Estimates for ideal, clean interfaces

{"formula": "Cmcm Zr₃AlN (021) covered by Cmcm NiB (110)", "xc": "ML-r²SCAN+rVV10", "ideal work of separation [J m-2]": 4.48}
{"formula": "Fm3̄m K₂Te (110) covered by Fd3̄m Fe₃O₄ (100)", "xc": "ML-r²SCAN+rVV10", "remark": "this method failed a lab check: work of separation", "ideal work of separation [J m-2]": 0.71}